# Output of a DFT surrogate for possibly hypothetical materials (not first-principles results)

the GeS monolayer/Pd(110) interface was studied in ML-r2SCAN+rVV10, where its work of separation without relaxation equals 3.46 J/m^2.

Within ML-r2SCAN+rVV10, the GeSe monolayer/Bi(0001) interface is found to have a work of separation without relaxation of 0.40 J/m^2.

the WSi<sub>2</sub>N<sub>4</sub> monolayer/Pb(100) interface was studied in ML-r2SCAN+rVV10, where its work of separation without relaxation equals 0.28 J/m^2.

Within ML-r2SCAN+rVV10, the SnSe monolayer/Sc(10-10) interface is found to have a work of separation without relaxation of 4.34 J/m^2.

Within ML-r2SCAN+rVV10, the ZrS<sub>3</sub> monolayer/Ru(0001) interface is found to have a work of separation without relaxation of 2.99 J/m^2.

monolayer GaSe on Nb(110) was studied in ML-r2SCAN+rVV10, where its work of separation without relaxation equals 3.68 J/m^2.

monolayer arsenene on Ru(0001) was studied in ML-r2SCAN+rVV10, where its work of separation without relaxation equals 2.04 J/m^2.

monolayer BiOBr on PtTe was studied in ML-r2SCAN+rVV10, where its work of separation without relaxation equals 0.24 J/m^2.

Within ML-r2SCAN+rVV10, the WSSe monolayer (Se side down)/Rh(110) interface is found to have a work of separation without relaxation of 1.41 J/m^2.

Within ML-r2SCAN+rVV10, the SnSe<sub>2</sub> monolayer/Zn(10-10) interface is found to have a work of separation without relaxation of 0.64 J/m^2.

Within ML-r2SCAN+rVV10, the WSi<sub>2</sub>N<sub>4</sub> monolayer/Rh(110) interface is found to have a work of separation without relaxation of 0.83 J/m^2.

Within ML-r2SCAN+rVV10, the WSi<sub>2</sub>N<sub>4</sub> monolayer/ZrC(100) interface is found to have a work of separation without relaxation of 0.38 J/m^2.

monolayer α-In2Se3 (octahedral In down) on AuAl2(111) was studied in ML-r2SCAN+rVV10, where its work of separation without relaxation equals 1.39 J/m^2.

Within ML-r2SCAN+rVV10, the ZrSe<sub>3</sub> monolayer/PdBi<sub>2</sub> interface is found to have a work of separation without relaxation of 0.64 J/m^2.

Within ML-r2SCAN+rVV10, the HfSe<sub>2</sub> monolayer/Y(0001) interface is found to have a work of separation without relaxation of 2.13 J/m^2.

monolayer WSe2 on RuO2(110) was studied in ML-r2SCAN+rVV10, where its work of separation without relaxation equals 0.42 J/m^2.